Surrogate-model predictions

P63/mmc Pt2Si3(0001) on P21/m NbSe3(10-1) / ML-estimated r²SCAN+rVV10 / work of separation per unit area 0.72 J/m^2
orthorhombic PbBr2(100)/cubic Rb2PtCl6(100) interface / ML-estimated r²SCAN+rVV10 / work of separation per unit area 0.19 J/m^2